* CaHgO₂ [P3₁21]: ML-r²SCAN (remark: without LO-TO splitting) ω_max(Γ) 633 1/cm